Predictions of a model fitted to DFT for known or invented materials (not simulated directly).

With ML-BEEF-vdW, on RPBE's structures, we obtain for the (100) surface of K3CaMg5Al3P8 [P1] a BEEF-vdW hydrogen adsorption energy E_ads of 0.59 eV.